Values estimated by a neural network for known or invented materials (not simulated directly).

Q: What does ML-r2SCAN give for NbTaFe₃ (Cmcm)?
A: The reflectance (633 nm) is 57.1 %.

Task: estimate the ML-r2SCAN+rVV10 result for Sr₃W (P6₃/mcm).
Answer: unscreened plasma energy of free electrons 2.29 eV

Task: estimate the ML-r2SCAN result for CaMg12InGa12 (Pnn2).
Answer: width of hyperbolic range 0.000 eV

Task: estimate the ML-r2SCAN result for Ti₂VRh₃ (P4/mmm).
Answer: density 8.76 g/cm³

Q: What does ML-r2SCAN+rVV10 give for InGa₃Sn₃Sb₂Se₃ (P3m1)?
A: The estimated least direct gap is 0.23 eV.

Q: What does ML-r2SCAN give for TaPd3 (Pm-3m)?
A: The vibrational free energy (600 K) is -182 meV/atom.

Task: estimate the ML-r2SCAN result for HfV₄PoO₁₄ (C2).
Answer: lead of parallel spins over the best other order -1 meV per magnetic atom

Task: estimate the ML-r2SCAN result for LiEuB₅O₉ (P2₁/c).
Answer: minimum lattice thermal conductivity 1.47 W/(m K)